Machine-learning estimates, not calculations

ZnO [P63mc], Cr migration by the interstitial mechanism, wurtzite, charge 0 by ML-predicted HSE06 hybrid DFT => migration barrier 0.96 eV
C-type yttrium oxide, H–Ga defect pair (H_i–Ga_Y) by ML-estimated HSE06 hybrid DFT => binding energy of the complex (energy cost of separating the pair) for n-type limit, EF = Ec -0.34 eV
monoclinic ZrO2 [P21/c], Y on Zr's site next to interstitial Zr by ML-estimated HSE06 hybrid DFT => binding energy of the complex (energy cost of separating the pair) for neutral pair from neutral constituents 4.55 eV
orthorhombic yttrium fluoride, Be_i diffusion, +2 charge state by ML-predicted r2SCAN meta-GGA => migration barrier 0.86 eV
Cu2O (cuprous oxide) [Pn-3m, #224], Si–Ca defect pair (Si_Cu–Ca_Cu) by surrogate HSE06 hybrid DFT (remark: shallow levels aren't counted) => ε(2+/+) − Ev 0.94 eV
wurtzite gallium nitride, Te–In defect pair (Te_N–In_Ga) by estimated HSE06 hybrid DFT (remark: shallow levels aren't counted) => ε(2+/+) − Ev 0.25 eV
theta-alumina [C2/m, #12], Fe–B defect pair (Fe_Al–B_Al) by ML-predicted HSE06 hybrid DFT (remark: shallow levels aren't counted) => acceptor ionization energy (0/-) 3.86 eV
HfZrO4 [Pc], Ga on O's site next to Mn on Hf's site, an ordered alloy by ML-predicted HSE06 hybrid DFT (remark: shallow levels aren't counted) => ε(2+/+) − Ev 2.45 eV